Learned estimates of DFT results for materials that may not exist (not first-principles results):

When BeSe(110) (F-43m) grown on SrMg(111) (Pm-3m) is calculated with ML-r2SCAN+rVV10 (remark: this method failed a lab check), the separation work is 0.96 J/m^2.
We ran ML-r2SCAN+rVV10 on P63/mmc Sc2O2S(0001) on P-6m2 GaSe(0001) (remark: this method failed a lab check) and found that its separation work is 0.29 J/m^2.
We ran ML-r2SCAN+rVV10 on HgIn(10-14) (R-3m) grown on Nb5Te4(110) (I4/m) (remark: this method failed a lab check) and found that its separation work is 0.78 J/m^2.
We ran ML-r2SCAN+rVV10 on P42/nmc ZrO2(001) on C2/m SrBi2O4(100) (remark: this method failed a lab check) and found that its separation work is 0.62 J/m^2.
When Hg2GeSe4(001) (I-4) grown on NiGe(101) (Pnma) is calculated with ML-r2SCAN+rVV10 (remark: this method failed a lab check), the separation work is 1.33 J/m^2.
We ran ML-r2SCAN+rVV10 on Rb2HgO2(001) (I4/mmm) grown on SrN6(011) (Fddd) (remark: this method failed a lab check) and found that its separation work is 0.18 J/m^2.
We ran ML-r2SCAN+rVV10 on InF3(01-12) (R-3c) grown on CaZn2P2(10-11) (P-3m1) (remark: this method failed a lab check) and found that its separation work is 0.76 J/m^2.
When La2O3(0001) (P-3m1) grown on ZnSe(100) (F-43m) is calculated with ML-r2SCAN+rVV10 (remark: this method failed a lab check), the separation work is 0.89 J/m^2.
When MgCl2(0001) (P-3m1) grown on Al(111) (Fm-3m) is calculated with ML-r2SCAN+rVV10 (remark: this method failed a lab check), the separation work is 0.26 J/m^2.
We ran ML-r2SCAN+rVV10 on BiO2(100) (C2/c) grown on WN(0001) (P-6m2) (remark: this method failed a lab check) and found that its separation work is 3.85 J/m^2.
We ran ML-r2SCAN+rVV10 on SrHCl(001) (P4/nmm) grown on Ag2O3(010) (Fdd2) (remark: this method failed a lab check) and found that its separation work is 1.33 J/m^2.
When ScAlN2(010) (Pmc21) [wurtzite (10-10)] grown on Ba2ZnO3(001) (C2/c) is calculated with ML-r2SCAN+rVV10 (remark: this method failed a lab check), the separation work is 1.68 J/m^2.
We ran ML-r2SCAN+rVV10 on BaPd(010) (Cmcm) grown on Ba2ZrO4(001) (I4/mmm) (remark: this method failed a lab check) and found that its separation work is 0.63 J/m^2.
When C2/m CuAl(11-2) on Fm-3m TaN(100) is calculated with ML-r2SCAN+rVV10 (remark: this method failed a lab check), the separation work is 2.07 J/m^2.
When Ba4As2O(001) (I4/mmm) grown on Ba2TiSi2O8(100) (P4bm) is calculated with ML-r2SCAN+rVV10 (remark: this method failed a lab check), the separation work is 0.85 J/m^2.
When P4/nmm PrOI(001) on F-43m SiC(110) is calculated with ML-r2SCAN+rVV10 (remark: this method failed a lab check), the separation work is 0.25 J/m^2.
We ran ML-r2SCAN+rVV10 on La2O3(0001) (P-3m1) grown on Ti2Se(010) (Pnnm) (remark: this method failed a lab check) and found that its separation work is 1.85 J/m^2.
We ran ML-r2SCAN+rVV10 on Fm-3m Al(100) on I4/mmm ZrH2(112) (remark: this method failed a lab check) and found that its separation work is 2.13 J/m^2.
We ran ML-r2SCAN+rVV10 on V(100) (Im-3m) grown on SrNb2O6(010) (P21/c) (remark: this method failed a lab check) and found that its separation work is 2.52 J/m^2.
We ran ML-r2SCAN+rVV10 on LiI(100) (Fm-3m) grown on InTaO4(11-1) (P2/c) (remark: this method failed a lab check) and found that its separation work is 0.68 J/m^2.
We ran ML-r2SCAN+rVV10 on Pm-3m Ni3Ge(111) on R-3m Bi2Te3(0001) (remark: this method failed a lab check) and found that its separation work is 1.09 J/m^2.
When MnIr(112) (P4/mmm) grown on LiCl(100) (Fm-3m) is calculated with ML-r2SCAN+rVV10 (remark: this method failed a lab check), the separation work is 0.72 J/m^2.
We ran ML-r2SCAN+rVV10 on I4/mmm Ca4As2O(001) on F-43m BeTe(110) (remark: this method failed a lab check) and found that its separation work is 0.41 J/m^2.
We ran ML-r2SCAN+rVV10 on P4/mmm CoPt(100) on Pm-3m BaSnO3(110) (remark: this method failed a lab check) and found that its separation work is 2.05 J/m^2.
We ran ML-r2SCAN+rVV10 on Li(110) (Im-3m) grown on Ag2BaGeS4(110) (I-42m) (remark: this method failed a lab check) and found that its separation work is 1.59 J/m^2.
When F-43m ScNiSb(110) on P-4m2 InGaAs2(100) [zincblende (110)] is calculated with ML-r2SCAN+rVV10 (remark: this method failed a lab check), the separation work is 1.95 J/m^2.
When PbF2(111) (Fm-3m) grown on Lu2Sn2O7(110) (Fd-3m) is calculated with ML-r2SCAN+rVV10 (remark: this method failed a lab check), the separation work is 0.98 J/m^2.
We ran ML-r2SCAN+rVV10 on RuSb2(110) (Pnnm) grown on As2Se3(010) (P21/c) (remark: this method failed a lab check) and found that its separation work is 0.51 J/m^2.
We ran ML-r2SCAN+rVV10 on Aem2 Ta3S2(010) on P63/mmc MoTe2(0001) (remark: this method failed a lab check) and found that its separation work is 0.28 J/m^2.
We ran ML-r2SCAN+rVV10 on Fd-3m ZnAl2S4(100) on P42/nmc HgI2(001) (remark: this method failed a lab check) and found that its separation work is 0.21 J/m^2.
We ran ML-r2SCAN+rVV10 on NbN(100) (Fm-3m) grown on InAs(110) (F-43m) (remark: this method failed a lab check) and found that its separation work is 1.05 J/m^2.
We ran ML-r2SCAN+rVV10 on Sr3Sn2O7(100) (Cmcm) grown on PrN(100) (Fm-3m) (remark: this method failed a lab check) and found that its separation work is 0.85 J/m^2.